Machine-learning estimates, not calculations

When Pm-3m ScPt(111) on Pnma Bi2S3(100) is calculated with ML-r2SCAN+rVV10 (remark: this method failed a lab check: work of separation), the work of separation (WoS) is 2 J/m^2.
When Cmcm HfSi2(010) on P63/mmc Tl(10-10) is calculated with ML-r2SCAN+rVV10, the work of separation (WoS) is 1.7 J/m^2.
When a hexagonal Ti$_{5}$Si$_{3}$(10-10)/orthorhombic Nb$_{2}$C(100) junction is calculated with ML-r2SCAN+rVV10, the work of separation (WoS) is 4.2 J/m^2.
We ran ML-r2SCAN+rVV10 on a cubic ZnS(100)/cubic SrN$_{2}$O$_{6}$(100) junction and found that its work of separation (WoS) is 0.3 J/m^2.
We ran ML-r2SCAN+rVV10 on Cu$_{3}$Au(111) in contact with rutile-type SiO$_{2}$(100) (remark: this method failed a lab check: a work of adhesion's change between two substrates) and found that its interfacial cleavage energy is 0.3 J/m^2.
When F-43m DyNiSb(110) on F-43m AlSb(110) is calculated with ML-r2SCAN+rVV10, the work of separation (WoS) is 1.7 J/m^2.
When Ibam SiSe2(010) on I-42d CuGaSe2(101) is calculated with ML-r2SCAN+rVV10, the work of separation (WoS) is 0.4 J/m^2.
We ran ML-r2SCAN+rVV10 on P-3m1 Ta2C(0001) on Pnma Co2Si(101) and found that its work of separation (WoS) is 5.8 J/m^2.
When Pd(111) in contact with TaN-ended ε-TaN-type TaN(11−21) is calculated with ML-r2SCAN+rVV10 (remark: this method has passed no lab check, and failed one on pairs that react), the interfacial cleavage energy is 3.8 J/m^2.
We ran ML-r2SCAN+rVV10 on Pnnm RuSb2(010) on R-3 CaSnO3(01-12) and found that its work of separation (WoS) is 0.8 J/m^2.
When a hexagonal Co(0001)/hexagonal ScTe(10-11) junction is calculated with ML-r2SCAN+rVV10, the work of separation (WoS) is 2.7 J/m^2.
When P63/mcm Hf5Si3(10-10) on I-42d CuGaS2(110) is calculated with ML-r2SCAN+rVV10 (remark: this method failed a lab check: work of separation), the work of separation (WoS) is 2.8 J/m^2.
When P63/mmc Ti3SiC2(0001) on R-3m B6As(0001) is calculated with ML-r2SCAN+rVV10 (remark: this method failed a lab check: work of separation), the work of separation (WoS) is 5.5 J/m^2.
We ran ML-r2SCAN+rVV10 on an orthorhombic SrCaSi(001)/trigonal PtS$_{2}$(0001) junction and found that its work of separation (WoS) is 1.3 J/m^2.
When Fm-3m LaH2(110) on I-42m V3S(110) is calculated with ML-r2SCAN+rVV10, the work of separation (WoS) is 1.6 J/m^2.
We ran ML-r2SCAN+rVV10 on Ni(111) in contact with Sr$_{2}$TiO$_{4}$(001) (remark: this method failed a lab check: a work of adhesion's change between two substrates) and found that its interfacial cleavage energy is 1.2 J/m^2.